Output of a DFT surrogate for real and hypothetical materials (not first-principles results):

ML-r²SCAN+rVV10 predicts that a stack of two HfTeS4 monolayers (remark: this method failed a lab check) has a work of separation of 0.256 J m-2.